{"formula": "Sb", "sg": "No. 12", "case": "dilute-limit Te incorporation", "xc": "ML-r²SCAN+rVV10", "dissolution energy from the elemental solute [eV]": -0.10}
{"formula": "B1 La1 O1 P1", "sg": "No. 166", "xc": "ML-DFT-r2SCAN", "remark": "without LO-TO splitting", "top zone-centre optical mode [cm⁻¹]": 915}
{"formula": "ScRu/CdSe (10-10) interface", "xc": "ML-DFT-r2SCAN", "interface energy per unit area [J/m²]": -0.80}
{"formula": "Co1 Ga1 Ni1 Zr1", "sg": "No. 216", "xc": "ML-DFT-r2SCAN", "bare plasma frequency ωpl [eV]": 2.75}